Approximate values from a learned model for real and hypothetical materials

Within an ML model of a dielectric-dependent hybrid + spin-orbit coupling, the interface of PbHf0.25Ti0.75O3 with Sr0.5Ca0.5SnO3 on a (001) LSAT substrate (remark: this method failed a lab check) is found to have a band offset CBM(second layer) − CBM(first layer) of 0.9 eV. Within ML-RPBE, a (100)-oriented HgPt4Sc5 surface (P4/mmm) is found to have a DFT (RPBE) adsorption energy for S* of -2.8 eV. CaNiScZn (Amm2) was studied in ML-DFT (r2SCAN), where its plasma energy equals 3.7 eV. glassy Si-Y-O (cation ratio Si:Y = 73:27) was studied in an ML model of a learned potential, where its ρ equals 3.0 g/cm^3.